{"formula": "CdZnTe2(001) with a NiAl overlayer", "xc": "ML-r2SCAN with HSE06 band edges", "remark": "this method failed a lab check", "electron barrier [eV]": 0.67}
{"formula": "Bi2CCl2 (2L)", "xc": "ML-r2SCAN+rVV10", "remark": "this method failed a lab check", "work of separation [J/m²]": 0.255}
{"formula": "CNI", "sg": "Pna21", "xc": "ML-HSE06 hybrid DFT", "estimated band gap [eV]": 4.37}
{"formula": "VZnGa2", "sg": "P4/mmm", "case": "(101) surface", "xc": "ML-r2SCAN meta-GGA", "work function [eV]": 4.31}
{"formula": "Ba4Hf3O10", "sg": "#139", "xc": "ML-r2SCAN+rVV10", "estimated band gap [eV]": 4.21}
{"formula": "ML HfSe2 contacted by TiN(110)", "xc": "ML-r2SCAN+rVV10", "unrelaxed work of separation [J/m²]": 1.35}
{"formula": "SrRuSi2O7", "sg": "#63", "xc": "ML-DD-r2SCANH with spin-orbit coupling", "estimated band gap [eV]": 3.66}
{"formula": "LiPtZn6", "sg": "#225", "case": "(111) facet", "xc": "ML-r2SCAN meta-GGA", "surface energy [J/m2]": 0.97}
{"formula": "Ti2Te5", "sg": "#124", "case": "(332) facet", "xc": "ML-r2SCAN+rVV10", "work function [eV]": 4.82}
{"formula": "In0.625Al0.375As/In0.625Ga0.375As0.5625P0.4375 heterostructure on InP(001)", "xc": "ML-HSE06+SOC", "remark": "this method failed a lab check", "electron barrier from the first layer into the second [eV]": -0.21}
{"formula": "Mg3Zn2Se5", "sg": "I-4m2", "xc": "ML-r2SCAN meta-GGA", "electronic permittivity": 4.97}
{"formula": "Si0.8125Ge0.1875/Si0.875Sn0.125 heterostructure on Ge(001)", "xc": "ML-HSE06+SOC", "remark": "this method failed a lab check", "hole barrier from the first layer into the second [eV]": -0.03}
{"formula": "Li5Ba6Cu5MgGe4Si2S24", "sg": "#1", "case": "arsenic atom occupying a sulfur lattice site", "xc": "an ML model of the study of a defect (r2SCAN, against HSE06's band edges)", "remark": "further charges may be stable", "defect's formation energy in mid-gap, under the growth that favours it [eV]": 0.96}
{"formula": "Li8PuS6", "sg": "#148", "xc": "ML-QSGW", "estimated band gap [eV]": 3.36}
{"formula": "MnNb2B6Pb6", "sg": "#88", "case": "neutral lead vacancy defect, μ_Pb at the Pb-rich limit", "xc": "ML-r2SCAN meta-GGA", "formation energy [eV]": 0.92}
{"formula": "Hf8MgAg2", "sg": "#12", "xc": "ML-r2SCAN meta-GGA", "plasma frequency [eV]": 2.23}
{"formula": "Ca0.5Pb0.5TiO3/LaGaO3 heterostructure on LaAlO3(001)", "xc": "an ML model of a dielectric-dependent hybrid+SOC", "remark": "this method failed a lab check", "hole barrier from the first layer into the second [eV]": 1.61}
{"formula": "Rb2CaBeSb2", "sg": "#115", "xc": "ML-r2SCAN+rVV10", "mean electron effective mass [m_e]": 0.48}
{"formula": "TiSb2 on α-Ga2O3(0001)", "xc": "ML-r2SCAN meta-GGA", "interface energy [J/m²]": -1.87}
{"formula": "Ca(AlH4)2", "sg": "#60", "case": "(001) facet, from the bulk band edges", "xc": "ML-HSE06 hybrid DFT", "ionization energy [eV]": 7.21}
{"formula": "LiTlBaCa(PO4)2(SeO4)", "sg": "#147", "case": "(0001) facet", "xc": "ML-r2SCAN+rVV10", "surface energy [J/m2]": 0.43}
{"formula": "Fm-3m LiH(100) on top of F-43m CdSe(110)", "xc": "ML-r2SCAN+rVV10 with HSE06 band edges", "valence offset (film less substrate) [eV]": -0.41}
{"formula": "LiSb2BS4", "sg": "#114", "case": "(001) facet", "xc": "ML-r2SCAN meta-GGA", "ionization energy [eV]": 5.23}
{"formula": "amorphous Pb–Y–Hf–Ti–O (17.1 at.% Pb, 10.6 at.% Y, 7.8 at.% Hf, 5.3 at.% Ti and 59.2 at.% O)", "xc": "ML-r2SCAN+rVV10", "remark": "a learned potential made the glass", "Young's modulus [GPa]": 64}